formula	space group	functional	absolute hydrostatic piezoelectric constant d$_{h}$ [pC/N]
CoAlCr$_{4}$S$_{8}$	F$\bar{4}$3m	ML-r2SCAN and PBEsol+U	0.0